Crystal & Space group & Theory & γ$_{surf}$ [J/m²] \\
\hline
La$_4$Rh$_7$As$_6$(321) surface & Im$\bar{3}$m & ML-r²SCAN & 1.0 \\
Ga$_5$Ru$_6$W(101) surface & Immm & ML-r²SCAN & 2.3 \\